crystal	space group	functional	intensity of the strongest IR band [km/mol]
rhombohedral BaCaTe2	R-3m	ML-r2SCAN+rVV10 and r2SCAN	485
cubic Rb2FrErF6	Fm-3m	ML-r²SCAN	989